Machine-learning estimates, not calculations

{"formula": "wurtzite GaN", "case": "complex of a Mg_Ga substitution and a Nb_Ga substitution", "xc": "estimated HSE06", "neutral binding energy [eV]": 3.19}
{"formula": "α-quartz SiO2", "case": "substitutional As on the Si site as a nearest neighbour of one K atom in an interstitial position", "xc": "ML-estimated HSE06", "binding energy associated with As_Si(+1) + K_i(+1) → As_Si–K_i(+2) [eV]": -1.13}